formula  space group  system  functional  result
Hf3Nb6V2CoS12(102) surface  P4mm, tetragonal  -  an ML model of the study of adsorption in HSE06 (starting from r²SCAN's structures)  adsorption energy of H by HSE06 -0.8 eV
Sc4Mg3Ag3(013) surface  Amm2, orthorhombic  -  an ML model of the study of adsorption in HSE06+D4 (starting from r²SCAN's structures)  adsorption energy of OH by HSE06+D4 -2.7 eV
V2O3 (divanadium trioxide)  R-3c, rhombohedral  (11-20)-oriented surface  ML-DFT-r2SCAN  adsorption energy of CO by r2SCAN -0.9 eV
Ti3In5(110) surface  Im-3m, cubic  -  ML-RPBE  adsorption energy of N by RPBE -1.6 eV
Mg3Hf2Zr2(131) surface  Cmmm, orthorhombic  -  an ML model of the study of adsorption in HSE06+D4 (starting from r²SCAN's structures)  adsorption energy of CH3 by HSE06+D4 -0.3 eV
Cu3OsTe6  R-3  (12-32) surface  ML-DFT-r2SCAN  adsorption energy of H by r2SCAN -0.2 eV
Cu17S8  P2  (100) surface  ML-RPBE  adsorption energy of Cl by RPBE -0.2 eV
Li2Y15AlRh12Au4(010) surface  Cm, monoclinic  -  ML-DFT-r2SCAN  adsorption energy of S by r2SCAN -3.0 eV
TlAsS3  R3m  (11-20) surface  ML-RPBE  adsorption energy of OH by RPBE 0.8 eV
AgZnPO4 (silver zinc phosphate)  I-4, tetragonal  (102)-oriented surface  an ML model of the study of adsorption in HSE06+D4 (starting from r²SCAN's structures)  adsorption energy of H by HSE06+D4 0.4 eV
Cu5Sb4(100) surface  C2, monoclinic  -  ML-RPBE  adsorption energy of N by RPBE 1.6 eV
Sc2WSe(10-14) surface  R-3m, rhombohedral  -  ML-RPBE  adsorption energy of H by RPBE -0.8 eV
ZrFe4PdPt12(110) surface  C2/c, monoclinic  -  ML-DFT-r2SCAN  adsorption energy of F by r2SCAN -0.9 eV
YMgMn2Ni2(011) surface  Imm2, orthorhombic  -  an ML model of the study of adsorption in HSE06 (starting from r²SCAN+rVV10's structures)  adsorption energy of S by HSE06 -3.0 eV
CrNiRuRh(010) surface  Pmmm, orthorhombic  -  ML-DFT-r2SCAN  adsorption energy of NH3 by r2SCAN -1.0 eV
Ta5IrGa2  I4/mcm  (411) surface  an ML model of the study of adsorption in HSE06 (starting from r²SCAN's structures)  adsorption energy of OH by HSE06 -2.2 eV
MoGe(103) surface  I41md, tetragonal  -  an ML model of the study of adsorption in HSE06+D4 (starting from r²SCAN+rVV10's structures)  adsorption energy of O by HSE06+D4 -0.7 eV
Y2MgNi2(001) surface  Immm, orthorhombic  -  ML-DFT-r2SCAN  adsorption energy of C by r2SCAN 1.9 eV
CaSc2GeN4(102) surface  I-42m, tetragonal  -  an ML model of the study of adsorption in HSE06 (starting from r²SCAN+rVV10's structures)  adsorption energy of O by HSE06 0.3 eV
Ti4YN3(10-10) surface  P63/mmc, hexagonal  -  an ML model of the study of adsorption in HSE06 (starting from r²SCAN's structures)  adsorption energy of O by HSE06 -3.3 eV
ordered ZrGe0.5Si1.5(001) surface  Imm2, orthorhombic  -  ML-RPBE  adsorption energy of O by RPBE -0.2 eV
Ca2YP2(0001) surface  P-3m1, trigonal  -  ML-RPBE  adsorption energy of N by RPBE -0.6 eV
V11Cr  Cmmm  (131) surface  ML-RPBE  adsorption energy of H by RPBE -0.9 eV
AuSi2(110) surface  I4/mmm, tetragonal  -  ML-RPBE  adsorption energy of C by RPBE 3.0 eV
HfZrSb(100) surface  Pnma, orthorhombic  -  an ML model of the study of adsorption in HSE06+D4 (starting from r²SCAN's structures)  adsorption energy of F by HSE06+D4 -3.0 eV
IrZn3(101) surface  I4/mmm, tetragonal  -  ML-RPBE  adsorption energy of O by RPBE 0.5 eV
CmP(100) surface  Fm-3m, cubic  -  ML-RPBE  adsorption energy of O by RPBE 0.8 eV
Ni4PdAlP  P4/mmm  (112) surface  ML-DFT-r2SCAN  adsorption energy of H2O by r2SCAN -0.8 eV
FeMo2In2C2(11-20) surface  P3m1, trigonal  -  an ML model of the study of adsorption in HSE06+D4 (starting from r²SCAN's structures)  adsorption energy of H by HSE06+D4 -0.8 eV
Sr2Ni3N2(010) surface  Cmce, orthorhombic  -  ML-RPBE  adsorption energy of O by RPBE -0.6 eV
Co2FeGe  Fm-3m  (110) surface  ML-RPBE  adsorption energy of O by RPBE 0.0 eV
TbCu2Sn(100) surface  Fm-3m, cubic  -  ML-DFT-r2SCAN  adsorption energy of H by r2SCAN -0.6 eV